Values estimated by a neural network.

ML-DFT-r2SCAN predicts that La2Pd12Ta7 in I4/mcm has a resistivity times mean free path along worst axis of 35.0 ×10⁻¹⁶ Ω m².
ML-r2SCAN+rVV10 predicts that SrLa5Te6 in C2/m has a resistivity times mean free path along worst axis of 22.6 ×10⁻¹⁶ Ω m².
ML-DFT-r2SCAN gives Li5Hf2V9NiSn2 in R-3m a resistivity times mean free path along worst axis of 64 ×10⁻¹⁶ Ω m².
ML-DFT-r2SCAN predicts that GdGa4Ge2Pt4Pb2 in R-3m has a resistivity times mean free path along worst axis of 40.0 ×10⁻¹⁶ Ω m².
ML-DFT-r2SCAN predicts that UTi in R-3m has a resistivity times mean free path along worst axis of 12.9 ×10⁻¹⁶ Ω m².
ML-DFT-r2SCAN predicts that Sc3RhZn2 in P-3m1 has a resistivity times mean free path along worst axis of 14.8 ×10⁻¹⁶ Ω m².
ML-DFT-r2SCAN predicts that Sr3RhIn3Ge2 in P-62m has a resistivity times mean free path along worst axis of 24.8 ×10⁻¹⁶ Ω m².
ML-DFT-r2SCAN predicts that Y2Zn17 in P-31m has a resistivity times mean free path along worst axis of 20.2 ×10⁻¹⁶ Ω m².
ML-DFT-r2SCAN gives Sr5PdN in C2/c a resistivity times mean free path along worst axis of 63 ×10⁻¹⁶ Ω m².
ML-DFT-r2SCAN gives Hf6IrSb2 in P-62m a resistivity times mean free path along worst axis of 60 ×10⁻¹⁶ Ω m².
ML-DFT-r2SCAN predicts that Ca5PtIn2 in Pbam has a resistivity times mean free path along worst axis of 45.6 ×10⁻¹⁶ Ω m².
ML-DFT-r2SCAN predicts that Ca3Ag2Cu4 in C2/m has a resistivity times mean free path along worst axis of 19.6 ×10⁻¹⁶ Ω m².
ML-DFT-r2SCAN gives Fe6NiGa in P-6m2 a resistivity times mean free path along worst axis of 13.5 ×10⁻¹⁶ Ω m².
ML-DFT-r2SCAN gives Y4NiTi5 in P4/mmm a resistivity times mean free path along worst axis of 71 ×10⁻¹⁶ Ω m².
ML-DFT-r2SCAN predicts that CaY2ScAu2In3 in Amm2 has a resistivity times mean free path along worst axis of 37.7 ×10⁻¹⁶ Ω m².
ML-DFT-r2SCAN gives LaRhZn2 in Cmcm a resistivity times mean free path along worst axis of 26.5 ×10⁻¹⁶ Ω m².